Estimates, from a fitted model

For each compound: ML-estimated thermal conductivity [W/(m K)]; ML-estimated highest zone-centre phonon frequency [meV]; ML-estimated polycrystalline bulk modulus [GPa]
CrAs2 (chromium arsenide) [Pnnm] = 6.6, 39.8, 117
As1 P1 Se6 = 1.3, 53.2, 13.0
K2CaSe2 (potassium calcium selenide) = 2.2, 23.8, 25.9
BaCdGe3 = 23, 25.2, 54
B3 S6 Tb1 = 2.0, 107, 60
YbSn2 = 19, 20.2, 53
Er3Mg0.5SiS2.1Se4.9 = 0.9, 57.8, 65
CdV2Se4 = 2.2, 37.4, 74
ScAgS2 (scandium silver sulfide) = 1.4, 42.4, 69
Sc0.03Ga0.97N (scandium gallium nitride) = 51, 86.2, 193
Ce6ZrS13 (cerium zirconium sulfide) = 1.2, 42.0, 75
MgGd2Cu2O6 (magnesium gadolinium copper oxide) = 3.7, 78.6, 131
Al7 As9 K9 P1 = 2.0, 52.8, 30.1
BaLa2GeSe6 = 0.63, 33.4, 46.6
Cr2 O7 Si2 = 7.5, 128, 157
InTiS3 (indium titanium sulfide) = 1.3, 48.7, 38.2